Machine-learning estimates, not calculations

[ML-predicted r2SCAN+rVV10] Pnnm FeSe2(101) on R3m BaTiO3(11-20): work of separation = 0.84 J/m²
[ML-predicted r2SCAN+rVV10] Tc (0001)/NiSb (10-11) junction: work of separation = 3.12 J/m²
[ML-predicted r2SCAN+rVV10] ThNi2 (10-10)/Cu2SnTe3 (010) junction: work of separation = 1.93 J/m²
[ML-predicted r2SCAN+rVV10] NiMnSb (111)/PtS (101) junction (remark: this method failed a lab check: work of separation): work of separation = 2.61 J/m²
[ML-predicted r2SCAN+rVV10] TaB (111)/MgTa2O6 (100) junction (remark: this method failed a lab check: work of separation): work of separation = 1.56 J/m²
[ML-predicted r2SCAN+rVV10] Pm-3m TbZn(111) on F-43m SiC(110) (remark: this method failed a lab check: work of separation): work of separation = 3.17 J/m²
[ML-predicted r2SCAN+rVV10] Ti2Se (100)/cubic TaN (100) junction: work of separation = 2.42 J/m²
[ML-predicted r2SCAN+rVV10] B-ended MgB2 (10−14) (aluminium diboride structure) covered by Fe (110) (remark: this method has passed no lab check, and failed one on pairs that react): work of separation = 3.24 J/m²
[ML-predicted r2SCAN+rVV10] Im-3m Nb(100) on P41212 TeO2(101) (remark: this method failed a lab check: work of separation): work of separation = 3.59 J/m²
[ML-predicted r2SCAN+rVV10] CoAl (100)/Rb2HgO2 (001) junction (remark: this method failed a lab check: work of separation): work of separation = 0.29 J/m²
[ML-predicted r2SCAN+rVV10] Pm-3m TlBr(110) on F-43m YNiBi(110): work of separation = 1.03 J/m²
[ML-predicted r2SCAN+rVV10] Pnma Ir2Si(100) on Fm-3m CoSi2(110): work of separation = 4.42 J/m²
[ML-predicted r2SCAN+rVV10] AlB2-type YSi2 (11-20)/tetragonal ZrO2 (101) junction (remark: this method failed a lab check: work of separation): work of separation = 0.92 J/m²
[ML-predicted r2SCAN+rVV10] CaCO3 (0001)/CdF2 (111) junction: work of separation = 1.03 J/m²
[ML-predicted r2SCAN+rVV10] Ni2Ge (101)/MgPd (110) junction: work of separation = 2.5 J/m²
[ML-predicted r2SCAN+rVV10] W2C (101)/PdTe (0001) junction: work of separation = 3.54 J/m²
[ML-predicted r2SCAN+rVV10] Sr2TiO4 (001)/NaHoS2 (10-14) junction: work of separation = 1.4 J/m²
[ML-predicted r2SCAN+rVV10] Al (100)/SrGa4 (112) junction: work of separation = 1.49 J/m²
[ML-predicted r2SCAN+rVV10] Fd-3m LuIr2(100) on P63mc BeO(10-10) (remark: this method failed a lab check: work of separation): work of separation = 1.24 J/m²
[ML-predicted r2SCAN+rVV10] Ti2AlN (0001)/V3B2 (110) junction: work of separation = 5.61 J/m²
[ML-predicted r2SCAN+rVV10] Fm-3m Ag(111) on Fm-3m K2S(111) (remark: this method failed a lab check: work of separation): work of separation = 0.36 J/m²
[ML-predicted r2SCAN+rVV10] Ru5Si3 (110)/Cu2S (100) junction (remark: this method failed a lab check: work of separation): work of separation = 2.27 J/m²
[ML-predicted r2SCAN+rVV10] ZrSi2 (010)/ThP (100) junction: work of separation = 1.91 J/m²
[ML-predicted r2SCAN+rVV10] Sn (110)/PtS (101) junction (remark: this method failed a lab check: work of separation): work of separation = 1.51 J/m²